Approximate values from a learned model for known or invented materials.

ML-r2SCAN+rVV10 with HSE06 band edges run on film of I4/m Zr5Te4 (110) on F-43m zinc selenide (110) (remark: this method failed a lab check) finished: n-SBH = 0.51 eV
ML-r²SCAN run on Sr7Ni2Ag2Rh2S4 [C2/m] finished: predicted band gap = 0.00 eV
ML-HSE06 run on non-crystalline Si27.6Ta3.8Y3.1O57.6N7.9 (remark: a learned potential made the glass) finished: predicted band gap including tail states = 4.29 eV
ML-r2SCAN+rVV10 with HSE06 band edges run on R-3m boron (01-12)/F-43m boron nitride (110) heterojunction finished: VBM of B relative to BN = 2.54 eV
ML-r2SCAN+rVV10 run on monolayer WSSe (S side down) on Au(110) finished: ideal work of separation (unrelaxed) = 0.76 J/m^2
ML-r2SCAN+rVV10 run on Fd-3m LaMg2 (100) on a Pnma platinum monogermanide (011) substrate (remark: this method failed a lab check) finished: ideal work of separation (W_sep) = 2.73 J/m^2
ML-r2SCAN+rVV10 run on B12 Ga1 H12 [P-1, triclinic] finished: m_h = 5.6 mₑ
ML-r2SCAN+rVV10 run on Pnma dicobalt silicide (001) on a 4H silicon carbide (0001)A substrate, coincidence cell 3 (remark: this method failed a lab check) finished: ideal work of separation (W_sep) = 4.26 J/m^2
ML-r²SCAN run on film of Co3Ta on hafnium silicate (remark: a learned potential made the glass) finished: work of separation W_sep without relaxation = 1.59 J/m^2
ML-HSE06+SOC run on interface of Al0.1875Ga0.8125As0.3125Sb0.6875 with AlAs1−xSbx (x = 0.9375) (substrate: InP0.375Sb0.625(001)) (remark: this method failed a lab check) finished: VBM of Al0.1875Ga0.8125As0.3125Sb0.6875 relative to AlAs0.0625Sb0.9375 = 0.39 eV
ML-r2SCAN+rVV10 run on non-crystalline B32.6Al9.7O46.2N11.5 (remark: a learned potential made the glass) finished: density = 2.15 g cm⁻³
ML-HSE06+SOC run on interface of In0.6875Al0.125Ga0.1875As with aluminum phosphide (substrate: GaAs0.0625P0.9375(001)) (remark: this method failed a lab check) finished: CBM of AlP relative to In0.6875Al0.125Ga0.1875As = 0.07 eV